Estimates from a network trained on simulations.

ML-r²SCAN with HSE06 band edges run on monoclinic N₃Sr₂Ta in C2/c, #15, yttrium substitutional on tantalum (YTa), at the chemical potential limit most favorable to the defect (remark: further charges may be stable) finished: midgap formation energy = 1.8 eV